Estimates from a network trained on simulations for materials that may not exist (not first-principles results)

We ran ML-r²SCAN with HSE06 band edges on Sb on Ge's site in Li4GeO4 [Cmcm] (remark: further charges may be stable) and found that its charge-state transition level (1+/0) referenced to the VBM is 3.85 eV.
We ran ML-r²SCAN with HSE06 band edges on the Cu$_{i}$ defect in alumina [R-3c, No. 167] (remark: further charges may be stable) and found that its charge-state transition level (1+/0) referenced to the VBM is 6.86 eV.
When the Ga$_{i}$ defect in Ga$_{2}$HfO$_{5}$ [P-1, No. 2] is calculated with ML-HSE06 (remark: further charges may be stable), the charge-state transition level (1+/0) referenced to the VBM is 5.07 eV.
When the Ho$_{Cd}$ defect in ordered CdTe$_{0.25}$Se$_{0.75}$ [R3m, No. 160] is calculated with ML-HSE06 (remark: further charges may be stable; 4f levels left out), the charge-state transition level (1+/0) referenced to the VBM is 0.90 eV.
When the H$_{i}$ defect in TiNi$_{2}$SnO$_{6}$ [Pmna, No. 53] is calculated with ML-HSE06 (remark: further charges may be stable), the charge-state transition level (1+/0) referenced to the VBM is 3.11 eV.
When the S$_{F}$ defect in ZnPdF$_{6}$ [R-3, No. 148] is calculated with ML-r²SCAN with HSE06 band edges (remark: further charges may be stable), the charge-state transition level (1+/0) referenced to the VBM is 1.86 eV.
When the v$_{O}$ defect in cubic hafnium molybdate [P2$_{1}$3, No. 198] is calculated with ML-HSE06 (remark: further charges may be stable), the charge-state transition level (1+/0) referenced to the VBM is 4.37 eV.
We ran ML-DD-RSH-CAM on the H$_{i}$ defect in MgZrN$_{2}$ [I4$_{1}$/amd, No. 141] (remark: further charges may be stable) and found that its charge-state transition level (1+/0) referenced to the VBM is 1.74 eV.
We ran ML-DD-RSH-CAM on the Zr$_{Y}$ defect in yttrium oxide [Ia-3, No. 206] (remark: further charges may be stable) and found that its charge-state transition level (1+/0) referenced to the VBM is 6.14 eV.
When the Zr$_{Sc}$ defect in scandium(III) selenide [Fddd, No. 70] is calculated with ML-HSE06 (remark: further charges may be stable), the charge-state transition level (1+/0) referenced to the VBM is 1.41 eV.
When O on N's site in Na8N2O [I41md] is calculated with ML-r²SCAN with HSE06 band edges (remark: further charges may be stable), the charge-state transition level (1+/0) referenced to the VBM is 1.40 eV.
When the Te$_{Ca}$ defect in Ca$_{4}$BiSbTe [I2$_{1}$2$_{1}$2$_{1}$, No. 24] is calculated with ML-HSE06 (remark: further charges may be stable), the charge-state transition level (1+/0) referenced to the VBM is 0.34 eV.
When the H$_{i}$ defect in calcium peroxide [C2/c, No. 15] is calculated with ML-r²SCAN with HSE06 band edges (remark: further charges may be stable), the charge-state transition level (1+/0) referenced to the VBM is 1.15 eV.
When the v$_{As}$ defect in BeAs$_{2}$ [P4$_{3}$2$_{1}$2, No. 96] is calculated with ML-r²SCAN with HSE06 band edges (remark: further charges may be stable), the charge-state transition level (1+/0) referenced to the VBM is 0.54 eV.
We ran ML-HSE06 on the Sb$_{O}$ defect in titanium dioxide [I4$_{1}$/amd, No. 141] (remark: further charges may be stable) and found that its charge-state transition level (1+/0) referenced to the VBM is 3.11 eV.
When the v$_{Hg}$ defect in K$_{3}$AgHgSb$_{2}$ [P-1, No. 2] is calculated with ML-HSE06 (remark: further charges may be stable), the charge-state transition level (1+/0) referenced to the VBM is 0.31 eV.